Neural-network predictions for possibly hypothetical materials:

With ML-DFT (r2SCAN), we obtain for a monoclinic V$_{3}$PdAu$_{2}$(001) slab [No. 12] a workfunction of 4.51 eV.
With ML-r²SCAN with hybrid band edges, we obtain for the interface between P$_{0.9}$Y$_{0.1}$O$_{2.4}$ and 4H-SiC (remark: a learned potential made the glass; this method failed a lab check) a conduction band discontinuity (P$_{0.9}$Y$_{0.1}$O$_{2.4}$ relative to 4H-SiC) of 4.63 eV.
Calculations on a Ti$_{2}$N (210) [P4$_{2}$/mnm]/Ba$_{3}$As$_{14}$ (011) [P2$_{1}$/c] junction with ML-r²SCAN+rVV10 (remark: this method failed a lab check) yield a separation work of 2.68 J m⁻².
Calculations on Cmcm HfGe2(010) on Cmcm Sr3Sn2O7(100) with ML-r²SCAN+rVV10 with HSE06 band edges (remark: this method failed a lab check) yield an n-SBH of -0.03 eV.
Calculations on amorphous 53.1In$_{2}$O$_{3}$-39.1ZnO-3.1Ga$_{2}$O$_{3}$-4.7SiO$_{2}$ (mol%) with ML-r²SCAN+rVV10 (remark: a learned potential made the glass) yield a formation energy per atom (E$_{form}$) of -1.78 eV atom⁻¹.
With ML-DFT (r2SCAN), we obtain for LiRaYS3 [Cmcm] a m$_{e}$* of 0.51 m_0.
Calculations on cubic Lu$_{3}$Co$_{7}$Ge$_{6}$C [No. 221] with ML-DFT (r2SCAN) yield a room-temperature resistivity of 38.3 μΩ·cm.
With ML-RPBE, we obtain for a tetragonal Ca$_{9}$Eu$_{2}$Ga$_{3}$S$_{8}$(310) slab [No. 139] a C adsorption energy (RPBE) of 3.40 eV.